Properties predicted by machine learning for real and hypothetical materials (not simulated directly):

formula; functional; remark; electron barrier [eV]
Y2Au on AlAs(001); ML-r2SCAN with HSE06 band edges; this method failed a lab check; 0.4
Y3Au2/ZnO(000-1) interface; ML-r2SCAN with HSE06 band edges; this method failed a lab check; -0.1